Estimated by a model fitted to DFT

formula & space group & case & method & remark & result \\
\hline
germanium & - & Se at a site normally held by Ge next to an extra O atom between lattice sites & ML-estimated HSE06 & - & charge-conserving binding energy for Se_Ge(+2) + O_i(0) → Se_Ge–O_i(+2) 0.25 eV \\
β-Si3N4 & - & nearest-neighbor pair of zinc in place of one silicon atom and substitutional niobium on the silicon sublattice & surrogate HSE06 & - & binding energy (positive if they attract) (Nb_Si(+1) + Zn_Si(-2) → Nb_Si–Zn_Si(-1)) 1.55 eV \\
β-Ga2O3 & - & nearest-neighbor pair of Ca in place of one Ga atom and an As_O substitution & ML-predicted HSE06 & shallow levels aren't counted & position of the 0/-1 level above the VBM 2.9 eV \\
C & - & Au(i)^0, diamond-cubic & surrogate r2SCAN & - & long-range migration barrier 1.22 eV \\
monoclinic HfO2 & P21/c & P on O's site next to Ti on Hf's site & ML-predicted HSE06 & - & complex binding energy for total charge +3 1.45 eV \\
bixbyite In2O3 & - & N_int carrying total charge +1 & surrogate HSE06 & - & activation energy for migration 2.13 eV \\
sinoite (Si2N2O) & - & complex of beryllium on the silicon site and copper at a silicon site & ML-estimated HSE06 & - & binding energy evaluated at the valence band's top 1.09 eV \\
zinc-blende BN & - & S in place of one N atom beside a F_N substitution & ML-predicted HSE06 & shallow levels aren't counted & E(+2/+1) − E_VBM 2.75 eV \\
MgO & Fm-3m & Na_Mg-Nb_Mg complex & ML-predicted HSE06 & - & binding energy (positive if they attract) (Fermi level at mid-gap) 0.87 eV \\
wurtzite AlN & P63mc & Be at a site normally held by Al in the first coordination shell of the Ta_Al substitutional defect & ML-predicted HSE06 & - & reaction energy gain for Be_Al(-1) + Ta_Al(0) → Be_Al–Ta_Al(-1) 0.22 eV \\
m-ZrO2 & - & P on O's site next to Ti on Zr's site & ML-estimated HSE06 & - & binding energy associated with P_O(-1) + Ti_Zr(0) → P_O–Ti_Zr(-1) 0.64 eV \\
3C-SiC & - & +1 state of Sn on C moving with a neighbouring V_C & surrogate r2SCAN & - & hopping barrier for long-range diffusion 5.65 eV \\
wurtzite GaN & P63mc & extra Li atom between lattice sites paired with Cl on the N sublattice at nearest-neighbour distance & ML-predicted HSE06 & - & equilibrium binding energy at the conduction band's bottom 0.22 eV \\
cubic Y2O3 & Ia-3 & F_O-Li_i complex & ML-estimated HSE06 & - & Fermi-level-dependent binding energy at the conduction band's bottom 0.13 eV \\
cuprite Cu2O & - & Li at an interstitial site as a nearest neighbour of a single Cu vacancy & ML-HSE06 & - & binding energy (positive if they attract) (v_Cu(-1) + Li_i(+1) → v_Cu–Li_i(0)) 1.92 eV \\
zinc-blende GaAs & F-43m & nearest-neighbor pair of a Ni_i interstitial and a Si_As substitution & ML-predicted HSE06 & - & binding energy in the neutral charge state 0.79 eV \\
α-quartz SiO2 & - & 1NN complex of the V_Si defect with interstitial Na & estimated HSE06 & - & Fermi-level-dependent binding energy at the conduction band's bottom 3.38 eV \\
antiferrodistortive SrTiO3 & - & one Sc atom in place of a host Sr atom and substitutional Mo on the Sr site side by side & estimated HSE06 & shallow levels aren't counted & transition level below conduction band (+3/+2) 0.9 eV \\
rutile TiO2 & P42/mnm & W on Ti's site next to interstitial O & ML-HSE06 & shallow levels aren't counted & -2/-3 level relative to the VBM 3.34 eV \\
θ-Al2O3 & - & substitutional Nb on the Al sublattice diffusing with a Al vacancy in charge state -1 & ML-predicted r2SCAN & - & long-range migration barrier 2.83 eV \\
Si & - & Pt interstitial [+2], diamond-cubic & surrogate r2SCAN & - & activation energy for migration 0.73 eV \\
zircon, ZrSiO4 & - & substitutional Na on the Zr sublattice paired with a S atom occupying an O site & ML-estimated HSE06 & shallow levels aren't counted & transition level for +1/-1 relative to the VBM 2.11 eV \\
zinc-blende AlAs & - & one Fe atom in place of a host Al atom adjacent to a single In atom replacing Al & ML-HSE06 & - & energy released by the reaction Fe_Al(+1) + In_Al(0) → Fe_Al–In_Al(+1) 0.04 eV \\
rhombohedral LaAlO3 & R-3c & Fe_La-Si_La pair & surrogate HSE06 & - & pair binding energy (Fe_La(-1) + Si_La(+1) → Fe_La–Si_La(0)) 0.58 eV \\